{"formula": "NbFeZn₂", "sg": "Cmcm", "xc": "ML-r2SCAN meta-GGA", "predicted VBM–CBM gap [eV]": 0.0}